Estimated by a model fitted to DFT

Q: What does estimated r2SCAN+rVV10 give for R-3m PtCoO2(0001) on I4/mmm Rb2HgO2(001) (remark: this method failed a lab check: work of separation)?
A: The work of separation is 1 J/m2.

Task: estimate the estimated r2SCAN+rVV10 result for a PbS(100)/AgLaOS(102) junction.
Answer: work of separation 1 J/m2

Q: What does estimated r2SCAN+rVV10 give for a LuPd(110)/MgTi₂O₅(110) junction (remark: this method failed a lab check: work of separation)?
A: The work of separation is 1.7 J/m2.

Task: estimate the estimated r2SCAN+rVV10 result for P63mc MoN(10-10) on Pnma CaZrO3(010) (remark: this method failed a lab check: work of separation).
Answer: work of separation 2.6 J/m2

Task: estimate the estimated r2SCAN+rVV10 result for the interface between CuZn(110) and rock salt-structured CaO(001) (remark: this method failed a lab check: a work of adhesion's change between two substrates).
Answer: work of separation 0.9 J/m2

Q: What does estimated r2SCAN+rVV10 give for an AgIn₅Se₈(001)/Ba₂CaWO₆(001) junction?
A: The work of separation is 0.6 J/m2.

Q: What does estimated r2SCAN+rVV10 give for a CuAl₂(211)/RbO(011) junction (remark: this method failed a lab check: work of separation)?
A: The work of separation is 0.5 J/m2.

Task: estimate the estimated r2SCAN+rVV10 result for a LaPt₂(100)/ZnAl₂O₄(100) junction (remark: this method failed a lab check: work of separation).
Answer: work of separation 3.1 J/m2

Task: estimate the estimated r2SCAN+rVV10 result for P4/mmm NbIr(110) on Pnma Sb2Se3(100) (remark: this method failed a lab check: work of separation).
Answer: work of separation 2.5 J/m2

Task: estimate the estimated r2SCAN+rVV10 result for Fm-3m LaH2(111) on P-3m1 CaZn2P2(0001) (remark: this method failed a lab check: work of separation).
Answer: work of separation 1.8 J/m2

Q: What does estimated r2SCAN+rVV10 give for a ZrIr₃(110)/AgAuF₄(110) junction (remark: this method failed a lab check: work of separation)?
A: The work of separation is 3.8 J/m2.

Q: What does estimated r2SCAN+rVV10 give for a WB(001)/Bi(0001) junction?
A: The work of separation is 1 J/m2.

Task: estimate the estimated r2SCAN+rVV10 result for a LaSe(100)/MoB(001) junction.
Answer: work of separation 2.2 J/m2

Q: What does estimated r2SCAN+rVV10 give for a ScSi(010)/ZnF₂(100) junction (remark: this method failed a lab check: work of separation)?
A: The work of separation is 1.4 J/m2.

Task: estimate the estimated r2SCAN+rVV10 result for a Ni₃S₂(10-11)/Rh₂P(110) junction.
Answer: work of separation 1.8 J/m2

Q: What does estimated r2SCAN+rVV10 give for a Ti₂GaN(0001)/Si₂N₂O(110) junction (remark: this method failed a lab check: work of separation)?
A: The work of separation is 3 J/m2.

Q: What does estimated r2SCAN+rVV10 give for a Sn(110)/HfTe₅(010) junction?
A: The work of separation is 0.4 J/m2.

Q: What does estimated r2SCAN+rVV10 give for P6/mmm YbSi2(11-20) on F-43m GaAs(111)A (remark: this method failed a lab check: work of separation)?
A: The work of separation is 1.5 J/m2.

Q: What does estimated r2SCAN+rVV10 give for a Re(0001)/V(110) junction?
A: The work of separation is 6.5 J/m2.

Q: What does estimated r2SCAN+rVV10 give for an Y₃TaO₇(010)/AgYTe₂(001) junction?
A: The work of separation is 1.3 J/m2.

Task: estimate the estimated r2SCAN+rVV10 result for a Sr₃SnO(100)/SrCaSi(001) junction (remark: this method failed a lab check: work of separation).
Answer: work of separation 1 J/m2

Task: estimate the estimated r2SCAN+rVV10 result for a Pd(100)/K₂PtCl₄(001) junction (remark: this method failed a lab check: work of separation).
Answer: work of separation 0.3 J/m2

Q: What does estimated r2SCAN+rVV10 give for P63/mmc Mg(10-10) on Pm-3m TiIr3(111)?
A: The work of separation is 3.1 J/m2.

Task: estimate the estimated r2SCAN+rVV10 result for P42/mnm TaO2(100) on Ibam V6Si5(110).
Answer: work of separation 1.9 J/m2